Properties predicted by machine learning for known or invented materials (not first-principles results)

| Crystal | Space group | Functional | Result |
|---|---|---|---|
| AgPSe2 | Pmn21 | ML-r²SCAN | electronic part of the relative permittivity at the r²SCAN level 10.1 |
| CsErO2 | R-3m | ML-r²SCAN and HSE06 | electronic dielectric constant 3.64 |
| Ba3Cr2Se6 | R-3c | ML-HSE | electronic dielectric constant 7.21 |
| Li2MgF4 | P4122 | ML-r²SCAN | electronic dielectric constant 1.93 |
| Sn3TeO8 | P1 | ML-r²SCAN+U and HSE06 | electronic dielectric constant 4.39 |
| TiWO2(PO4)2 | P4/n | ML-r²SCAN+U and HSE06 | electronic dielectric constant 3.57 |
| LaBiO2Te | Cmcm | ML-r²SCANh | electronic dielectric constant 7.31 |
| PbHfO4 | P2/c | ML-PBE0 | electronic dielectric constant 4.70 |
| SbAsTeS2 | P21/c | ML-r²SCAN | electronic part of the relative permittivity at the r²SCAN level 10.1 |
| TmNaSe2 | P212121 | ML-HSE | electronic dielectric constant 5.41 |
| BaBiO4 | Pc | ML-HSE06, on the structure from r²SCAN+U | ion-clamped dielectric constant from the HSE06 hybrid functional 4.12 |
| Ra3In3P5 | R-3c | ML-HSE | electronic dielectric constant 8.1 |
| CdAlAsSe | R3m | ML-r²SCAN | electronic part of the relative permittivity at the r²SCAN level 7.44 |
| SrLaFeO4 | I4mm | ML-HSE | electronic dielectric constant 4.58 |
| pyrochlore Sn2Gd2O7 | - | ML-r²SCAN | electronic part of the relative permittivity at the r²SCAN level 4.20 |
| AlSiAs | Imm2 | ML-r²SCAN | electronic part of the relative permittivity at the r²SCAN level 9.8 |